Estimated by a model fitted to DFT

formula & functional & remark & ideal work of separation [J m⁻²] \\
\hline
Pnma NiSi(001) on Fm-3m LaTe(100) & ML-estimated r2SCAN+rVV10 & - & 1.65 \\
SnO(001) [P4/nmm] with a LiH(100) [Fm-3m] overlayer & ML-estimated r2SCAN+rVV10 & - & 0.23 \\
ZrTe(10-11) [P-6m2] with a Pd2B(110) [Pnnm] overlayer & ML-estimated r2SCAN+rVV10 & - & 2.54 \\
Nb3B2(111) [P4/mbm] with an YSi(010) [Cmcm] overlayer & ML-estimated r2SCAN+rVV10 & - & 3.07 \\
Mo3Te4(10-11) [R-3] with a TaO2(110) [P4_2/mnm] overlayer & ML-estimated r2SCAN+rVV10 & - & 1.11 \\
P-6m2 LiPd(10-10) on P4/mbm Nb3B2(111) & ML-estimated r2SCAN+rVV10 & - & 3.49 \\
B(10-11) [R-3m] with a C(111) [Fd-3m] overlayer & ML-estimated r2SCAN+rVV10 & - & 5.36 \\
R-3 ZnGeO3(0001) on F-43m ZnTe(111)B & ML-estimated r2SCAN+rVV10 & - & 0.79 \\
KAuO2(001) [Pmmm] with a V(111) [Im-3m] overlayer & ML-estimated r2SCAN+rVV10 & this method failed a lab check: work of separation & 0.36 \\
ZnGa2Te4(100) [I-4] with a SrHfO3(010) [Pnma] overlayer & ML-estimated r2SCAN+rVV10 & - & 0.45 \\
Mg2NF(101) [I4_1/amd] with an YSi2(10-11) [P6/mmm] overlayer & ML-estimated r2SCAN+rVV10 & this method failed a lab check: work of separation & 1.17 \\
Fm-3m HoS(100) on P-43m Cu3TaSe4(110) & ML-estimated r2SCAN+rVV10 & this method failed a lab check: work of separation & 0.92 \\
TiAl(101)–B-terminated ScB2(11−21) interface & ML-estimated r2SCAN+rVV10 & this method has passed no lab check, and failed one on pairs that react & 4.28 \\
TiO2(110) [P4_2/mnm] with a MgGeO3(110) [C2/c] overlayer & ML-estimated r2SCAN+rVV10 & - & 1.08 \\
Be(0001) on Al-ended Nb2AlC(0001) (211 MAX structure) & ML-estimated r2SCAN+rVV10 & this method has passed no lab check, and failed one on pairs that react & 2.75 \\
BaHI(001) [P4/nmm] with a PtSb(10-11) [P6_3/mmc] overlayer & ML-estimated r2SCAN+rVV10 & this method failed a lab check: work of separation & 0.49 \\